V2Te in P4/nmm, (111) facet by ML-DFT-r2SCAN → workfunction 3.96 eV
Sc4VCr7GeAs3Rh8 in Amm2 by ML-DFT-r2SCAN → formation enthalpy -0.61 eV/atom
amorphous Sb-Mg-S-Sr (18 at.% Mg, 12 at.% S and 10 at.% Sr, balance Sb) by ML-r²SCAN+rVV10 (remark: a learned potential made the glass) → energy of formation -0.46 eV/atom
Au6Ru6OsAl in R-3 by ML-DFT-r2SCAN → formation enthalpy 0.06 eV/atom